Estimated by a model fitted to DFT

- tetragonal MoSi2(001) on top of cubic LiCl(100): ML-predicted r²SCAN+rVV10 (remark: this method failed a lab check: work of separation) work of separation 0.3 J/m²